# A fitted model's guesses for materials that may not exist (not simulated directly)

| Crystal | Space group | Method | Remark | Highest Γ-point phonon frequency [cm-1] |
|---|---|---|---|---|
| monoclinic Y2Ag2SeS3 | Cm, #8 | ML-r2SCAN meta-GGA | without LO-TO splitting | 297 |
| hexagonal GeTaN3 | P6_1, #169 | ML-r2SCAN meta-GGA | without LO-TO splitting | 989 |
| Co2Si-type Ni2Ge | - | ML-r2SCAN meta-GGA | without LO-TO splitting | 294 |
| Sr8ZnSn2O13 | Cmce | ML-r2SCAN meta-GGA | without LO-TO splitting | 664 |
| orthorhombic KScCl4 | Pbcn, #60 | ML-r²SCAN+rVV10 | without LO-TO splitting | 358 |
| triclinic NaLa6Ag2As6O3 | P-1, #2 | ML-r2SCAN meta-GGA | without LO-TO splitting | 381 |
| Sc3Al5SiO14 | P321 | ML-r2SCAN meta-GGA | without LO-TO splitting | 937 |
| monoclinic CsAgSiTe3 | C2/m, #12 | ML-r²SCAN+rVV10 | without LO-TO splitting | 399 |
| BiSc3Ge5O16 | C2/m | ML-r2SCAN meta-GGA | without LO-TO splitting | 902 |
| orthorhombic BaSbO2F | Cmcm, #63 | ML-r²SCAN+U | without LO-TO splitting | 631 |
| trigonal Si2SnO6 | P-31m, #162 | ML-r²SCANh | without LO-TO splitting | 871 |
| orthorhombic Ca7BeIn16 | Imma, #74 | ML-r2SCAN meta-GGA | without LO-TO splitting | 265 |